Within ML-r2SCAN+rVV10 shifted to the HSE06 gap, CdI12PbPtRb4 in P4/mnc is found to have a Δn(589 nm) of 0.36.